compound; functional; remark; electron barrier [eV]
P4/mmm BaNb7O9(001) on R-3c InF3(10-14); ML-r2SCAN+rVV10 with HSE06 band edges; this method failed a lab check; 0.33